| crystal | space group | system | method | IP [eV] |
|---|---|---|---|---|
| CdMn2Se3 | Fdd2 | (100) surface, from the bulk band edges | ML-HSE | 6.6 |
| Sn2GeO6 | P212121 | (010) surface, from the bulk band edges | ML-HSE | 9.2 |
| MgAlSbTe | R3m | (01-12) surface, from the bulk band edges | ML-HSE | 5.6 |
| (010) LaCuS2 surface | P21/c, no. 14 | from the bulk band edges | ML-r²SCAN+rVV10 | 4.5 |
| (1-13) Li8MoWO10 surface | P-1, no. 2 | from the bulk band edges | ML-HSE | 7.1 |
| (101) Sr2GeO4 surface | I4/mmm, no. 139 | from the bulk band edges | ML-HSE | 5.3 |
| GeSe2 | I-42d | (110) surface, from the bulk band edges | ML-HSE | 6.4 |
| (210) Rb2AgSbCl6 surface | Fm-3m, no. 225 | from the bulk band edges | ML-r²SCAN+rVV10 | 4.9 |
| SiO2 | Pca21 | (012) surface, from the bulk band edges | ML-r²SCAN | 9.6 |
| Al2GeS5 | Cmcm | (110) surface, from the bulk band edges | ML-r²SCAN | 6.4 |
| (10-10) Zn3Sc2N4 surface | P3m1, no. 156 | from the bulk band edges | ML-HSE | 4.2 |
| Be4H6C2N | P-1 | (101) surface, from the bulk band edges | ML-HSE | 6.2 |